Approximate values: calculated results with some random noise added.

In the case of Ag hopping between interstitial positions in polar orthorhombic HfO₂ (neutral, unpaired electrons: 1), the upper limit of the migration energy for three-dimensional diffusion from approximate DFT-r2SCAN is about 2.18 eV.
For V_Zn-mediated Li_Zn diffusion in zinc blende ZnS (-3 charge state) (remark: The guest and the vacancy have formal charges of one sign, so they may repel, and be kept together only by the definition), approximate DFT-r2SCAN gives the energy at the top of the highest solute-atom jump as 0.58 eV.
System: N incorporated on the O sublattice neighboring Si incorporated on the Hf sublattice in o-HfO₂ (Pca2₁); functional: approximate DFT-HSE06; E(+3/+1) - E_VBM: 2.44 eV.
Density functional theory with approximate DFT-HSE06 puts the binding energy Eb for neutral pair from neutral constituents (isolated defects minus complex) for F incorporated on the O sublattice neighboring Sn incorporated on the In sublattice in monoclinic Ga1 In1 O4 Zn1 (P2/m, an ordered alloy) at -0.64 eV.
In the approximate r²SCAN+rVV10 with HSE06 band edges description of the tetragonal digallium pentatelluride (100)/tetragonal neodymium oxytelluride (101) heterojunction (remark: 4f levels left out), the CBO (Ga₂Te₅ relative to Nd₂O₂Te) is -2.15 eV.
What does approximate DFT-r2SCAN give for the CBO (Si₀.₇₅Ge₀.₂₅ relative to Si) of the Si₀.₇₅Ge₀.₂₅-on-Si(001) heterojunction (remark: the alloy is an ordered stand-in)? about 0.06 eV.
